Au4Sc3Si4 [Immm, No. 71] by ML-DFT-r2SCAN -> ratio of absorption cross-section to particle volume for a small sphere suspended in water at wavelengths of 700 to 1350 nm 4.45 μm²/μm³
La3Fe2Ti4 [C2/m] by ML-DFT-r2SCAN -> ratio of absorption cross-section to particle volume for a small sphere suspended in water at wavelengths of 700 to 1350 nm 4.05 μm²/μm³